formula  symmetry  system  functional  result
lithium aluminate (100)/cobalt (0001) interface  -  -  ML-r2SCAN+rVV10 with HSE06 band edges  electron barrier height 2.54 eV
Pd7PtIn2Al2  Pm  (1 0 1) surface  ML-r2SCAN+rVV10  surface formation energy 1.76 J/m²
AgAsO2  Pbca  (001) surface  ML-r2SCAN  ionisation energy 5.55 eV
CaAl  R32  neutral Al vacancy, Al-rich growth conditions  ML-r2SCAN  formation energy 1.57 eV